Estimates for ideal, clean interfaces

{"formula": "Pd₁₃Te₃(100) (Fd-3m) covered by GdSb(100) (Fm-3m)", "xc": "estimated r2SCAN+rVV10", "work of separation [J/m²]": 2.53}
{"formula": "PrMg₂(110) (Fd-3m) covered by SmRh(100) (Pm-3m)", "xc": "estimated r2SCAN+rVV10", "work of separation [J/m²]": 3.22}
{"formula": "Ga₂O₃(100) (C2/m) covered by VB(010) (Cmcm)", "xc": "estimated r2SCAN+rVV10", "remark": "this method failed a lab check: work of separation", "work of separation [J/m²]": 2.86}
{"formula": "TbAs(100) (Fm-3m) covered by NbAs(001) (I4₁md)", "xc": "estimated r2SCAN+rVV10", "work of separation [J/m²]": 2.31}
{"formula": "MgBr₂(0001) (P-3m1) covered by Au₂O₃(100) (Fdd2)", "xc": "estimated r2SCAN+rVV10", "work of separation [J/m²]": 0.31}
{"formula": "P63mc MgTe(10-10) on P-3m1 SnSe2(0001)", "xc": "estimated r2SCAN+rVV10", "work of separation [J/m²]": 0.22}
{"formula": "P63/mmc V2AlC(0001) on Pnma TlAgTe(101)", "xc": "estimated r2SCAN+rVV10", "remark": "this method failed a lab check: work of separation", "work of separation [J/m²]": 2.37}
{"formula": "GaN(110) (F-43m) covered by Mo(110) (Im-3m)", "xc": "estimated r2SCAN+rVV10", "remark": "this method failed a lab check: work of separation", "work of separation [J/m²]": 3.39}
{"formula": "KI(100) (Fm-3m) covered by Mo₅Si₃(110) (I4/mcm)", "xc": "estimated r2SCAN+rVV10", "remark": "this method failed a lab check: work of separation", "work of separation [J/m²]": 0.51}
{"formula": "InTaO₄(010) (P2/c) covered by TiS₃(001) (P2₁/m)", "xc": "estimated r2SCAN+rVV10", "work of separation [J/m²]": 0.35}
{"formula": "Pnma IrGe(001) on R-3m CdCN2(11-20)", "xc": "estimated r2SCAN+rVV10", "remark": "this method failed a lab check: work of separation", "work of separation [J/m²]": 1.14}
{"formula": "NbAs(001) (I4₁md) covered by NiSi(011) (Pnma)", "xc": "estimated r2SCAN+rVV10", "work of separation [J/m²]": 4.09}